A fitted model's guesses for real and hypothetical materials (not first-principles results):

According to ML-r2SCAN, CaAuGa [Imm2] has an estimated energy gap of 0.00 eV. At the ML-r2SCAN level, amorphous Zr61La20Ni19 oxide (remark: a learned potential made the glass) shows a static dielectric constant of 23.0. According to ML-PBEsol, the (111) surface plane of GeAu₄Zn₂Al [P4/mmm] has an electron work function of 4.64 eV. At the ML-r2SCAN+rVV10 level, Cu₂MgMnS₄ [I4̄2m] shows a rigidity modulus of 15.8 GPa. According to ML-r2SCAN+rVV10, amorphous Se72Si24Ti4 oxide (remark: a learned potential made the glass) has a Young's modulus (Y) of 42.0 GPa. At the ML-r2SCAN level, Sm₂MoMn₃Si₄ [P4̄m2] shows an E_f of -0.60 eV atom⁻¹. At the ML-r2SCAN+rVV10 with HSE06 band edges level, Au(111) in contact with Ta₂O₅(110) (B-type pentoxide type) shows an electron Schottky barrier of 2.71 eV. According to ML-r2SCAN+rVV10, the (0001) surface of KPu2Ga2Ge2N2 [R-3m] has an E_surf of 0.54 J/m². According to an ML model of a learned potential, amorphous Si₀.₅₆Y₀.₃₄La₀.₀₅Mg₀.₀₅O₁.₇₅₅ has a ρ of 3.60 g/cc. At the ML-r2SCAN and r2SCAN+rVV10 level, Pb₅I₂F₈ [P1] shows an electronic contribution to the dielectric constant of 4.35. At the ML-r2SCAN+rVV10 level, amorphous Ge74Bi26 oxide (remark: a learned potential made the glass) shows a Young's modulus (Y) of 47.7 GPa. At the ML-r2SCAN+rVV10 with HSE06 band edges level, monolayer Bi2Te3 on Pb(111) (remark: this method failed a lab check) shows an electron Schottky barrier of -0.76 eV.